ML estimates for real and hypothetical materials

formula & method & remark & electron barrier [eV] \\
\hline
CoSn2 on 3C-SiC(001) & ML-r2SCAN with HSE06 band edges & this method failed a lab check & 0.58 \\
YAg on Si(001), with segregated Sb & ML-r2SCAN with HSE06 band edges & this method failed a lab check & 0.12 \\
RhSn$_{2}$ contact on β-Ga$_{2}$O$_{3}$(-201) & ML-r2SCAN with HSE06 band edges & this method failed a lab check & 0.64 \\
Nb3Te on GaN(0001) & ML-r2SCAN with HSE06 band edges & this method failed a lab check & 0.64 \\